AsBaCaSbZn (space group Cmc2₁), temp. 300 K by ML-r2SCAN+rVV10 => lattice thermal diffusivity αL 1.41 mm²/s
Al₉Li₂O₂₁ReSc₃ (space group P6₃/mcm), temp. 300 K by ML-DFT (r2SCAN) => lattice thermal diffusivity αL 3.47 mm²/s